# Properties predicted by machine learning (not first-principles results)

[ML-r²SCAN] V₃In₉Te₁₂C₄ (C2/m): E_form = -0.33 eV/atom
[ML-r²SCAN] W₃CuC₂ (P6̄m2): E_form = 0.04 eV/atom